Estimated by a model fitted to DFT

crystal & method & remark & result \\
\hline
Pm3̄m ThRh₃(100)/I4/mmm MoSi₂(101) junction & ML-predicted r²SCAN+rVV10 & - & work per unit area to separate the interface into two free surfaces 5.21 J/m2 \\
R-3m AgScO2(01-12) on Fm-3m NaCl(100) & ML-predicted r²SCAN+rVV10 & - & work per unit area to separate the interface into two free surfaces 0.45 J/m2 \\
Pnma Ir2Si(001) on I4/mmm La2O2Te(102) & ML-predicted r²SCAN+rVV10 & this method failed a lab check: work of separation & work per unit area to separate the interface into two free surfaces 1.37 J/m2 \\
Fm-3m CdO(100) on Cmc21 Bi2GeO5(100) & ML-predicted r²SCAN+rVV10 & - & work per unit area to separate the interface into two free surfaces 1.34 J/m2 \\
P4/mmm MnIr(110)/F4̄3m GaAs(110) junction & ML-predicted r²SCAN+rVV10 & this method failed a lab check: work of separation & work per unit area to separate the interface into two free surfaces 2.61 J/m2 \\
Ni(001) on MgTiO3(0001) (ilmenite structure) & ML-predicted r²SCAN+rVV10 & this method failed a lab check: a work of adhesion's change between two substrates & reversible work per unit area to separate the interface into two free surfaces 0.98 J/m2 \\
P3̄m1 La₂O₃(0001)/P3̄m1 TiS₂(0001) junction & ML-predicted r²SCAN+rVV10 & - & work per unit area to separate the interface into two free surfaces 0.59 J/m2 \\
Pm3̄m VTc(111)/P6₃/mmc C(0001) junction & ML-predicted r²SCAN+rVV10 & - & work per unit area to separate the interface into two free surfaces 1.38 J/m2 \\
Pm-3m SrMnO3(111) on P63mc GaN(10-10) & ML-predicted r²SCAN+rVV10 & - & work per unit area to separate the interface into two free surfaces 2.17 J/m2 \\
Pbcn V₂C(010)/Fm3̄m Pt(110) junction & ML-predicted r²SCAN+rVV10 & - & work per unit area to separate the interface into two free surfaces 5.45 J/m2 \\
P4/mmm NbIr(101) on P-3m1 BaMg2Bi2(10-11) & ML-predicted r²SCAN+rVV10 & this method failed a lab check: work of separation & work per unit area to separate the interface into two free surfaces 1.68 J/m2 \\
P6/mmm LaZn₅(112̄1)/P2₁2₁2₁ Ag₂SiO₃(010) junction & ML-predicted r²SCAN+rVV10 & this method failed a lab check: work of separation & work per unit area to separate the interface into two free surfaces 2.59 J/m2 \\